These notes report only estimates from a machine-learned model of what the named methods would give, not calculations or measurements. Some random noise has been added.

Question: For Cr at an interstitial site next to one F atom in an interstitial position in zinc-blende ZnTe, what is the neutral complex binding energy in ML-HSE06? Answer: 1.9 eV.
In the case of ScNiGa2 on Si(001) with the B interstitial at the interface (remark: an idealized interface), the best-site segregation energy (interface minus semiconductor interior) from ML-r2SCAN is -3.6 eV.
Result for the Ti(0001)-on-NbO(110) (niobium monoxide structure) interface carrying 1.1e15 H atoms per square centimetre (remark: not checked against measurements), ML-r2SCAN level, relaxed separation work: about 3.29 J/m2.
For the 1NN complex of the Nb_Si substitutional defect with F on the Ge sublattice in SiGe, the pair binding energy (energy of the isolated neutral defects minus that of the neutral pair) expected from ML-HSE06 is about 2.9 eV.
For the 1NN complex of substitutional Se on the C site with In at a site normally held by Si in SiC (P63mc), the defect-pair binding energy (all species neutral, positive for attraction) at the ML-HSE06 level of theory is 3.02 eV.
The relaxed work of separation (cost per unit area of detaching the film, with the impurity on the more favourable face) for the Fe(110)/Pd-ended PdCoO2(0001) (delafossite structure) boundary decorated with 10.2 atoms of H per square nanometre (remark: this method has passed no lab check, and failed one on pairs that react), according to ML-r2SCAN+rVV10, is about 3.9 J/m².
Note that the ML-HSE06 association energy (energy released on pairing, with all species neutral) for an extra Cl atom between lattice sites and substitutional Bi on the As site side by side in GaAs (F-43m) is 0.4 eV.
At the ML-r2SCAN+rVV10 level, the separation energy per unit area (after relaxation, impurity kept on the side that minimizes the energy) for the Sc(0001)/In2O3(110) (bixbyite structure) interface after the addition of 1.13 ML of S (remark: this method failed a lab check: a work of adhesion's change between two substrates) is about 4.8 J/m2.
Modelling Co occupying one Ge site paired with an extra Na atom between lattice sites at nearest-neighbour distance in SiGe, ordered as zinc blende (the real alloy is random) (remark: all defects neutral) with ML-HSE06, one finds that the defect-pair binding energy is 1.2 eV.
[ML-HSE06] The defect-defect binding energy for Si2N2O with interstitial Sc sitting right next to the Mo_Si substitutional defect (remark: all defects neutral) is 5.11 eV.
Our ML-HSE06 estimate of the pairwise binding energy for the nearest-neighbour configuration of Ni occupying one Ga site and one Fe atom in an interstitial position in zinc-blende GaSb (remark: all defects neutral) is 1.9 eV.
ML-r2SCAN puts the relaxed separation work (lower of the values for leaving the impurity on the film or on the substrate) for the Rh(001)/corundum-type Ga2O3(11-20) interface with H at an areal density of 11.7 nm^-2 (remark: not checked against measurements) at 0.59 J/m².
ML-r2SCAN | substitutional Bi at the boundary between Si(110) and a film of Lu (remark: an idealized interface) | segregation energy | -1.7 eV
Turning to an interstitial H atom next to a single Li interstitial in Ge, the ML-HSE06 binding energy (neutral pair relative to its separate neutral parts, positive if bound) amounts to about 0.85 eV.
Property: binding energy (drop in energy from two distant neutral defects to one neutral pair); system: the first-neighbour pair formed by one Br atom in place of a host O atom and one N atom in an interstitial position in BeO (P63mc); ML-HSE06 value: about 4.2 eV.
When the dopant-decorated vacancy B4V in germanium is treated with ML-HSE06, the total binding energy (neutral cluster relative to all its separate neutral parts, positive if bound) is 0.09 eV.
